At the ML-HSE06 + spin-orbit coupling level, the AlGaAs (Al fraction 0.375)/GaAsSb (Sb fraction 0.9375) interface on a (001) InAs$_{0.5}$P$_{0.5}$ substrate (remark: this method failed a lab check) shows an electron barrier from the first layer into the second of 0.4 eV.